Approximate values from a learned model for materials that may not exist (not simulated directly):

Calculations on Fm-3m VN(100) on P-4m2 AlInP2(100) [zincblende (110)] with ML-r²SCAN+rVV10 (remark: this method failed a lab check) yield a work of separation of 0.9 J/m². Calculations on C on N's site in Sr5Mo2N7 in P-1 with ML-r²SCAN with HSE06 band edges (remark: further charges may be stable) yield a transition level above valence band (+1/0) of 0.2 eV. Calculations on Nb on Hg's site in HgGa2SiAs4 in I-42m with ML-HSE06 hybrid DFT (remark: further charges may be stable) yield a transition level above valence band (+1/0) of 0.5 eV. Calculations on CrC2 in Fddd with ML-r2SCAN meta-GGA yield a predicted band gap of 0.0 eV. With ML-r2SCAN meta-GGA, we obtain for orthorhombic AlMn3Zn in Cmcm a plasma frequency of 3.2 eV. Calculations on the (101) surface of orthorhombic VBeCsO4 in Pnma with ML-r2SCAN meta-GGA yield an ionization potential of 5.6 eV. With ML-HSE06 hybrid DFT, we obtain for the (11-20) surface of rhombohedral Ba7PdAl6O18 in R-3 (from the bulk band edges) an ionization potential of 4.6 eV. Calculations on single-layer HfSe2/Bi(01-12) with ML-r²SCAN+rVV10 yield a unrelaxed work of separation of 0.3 J/m².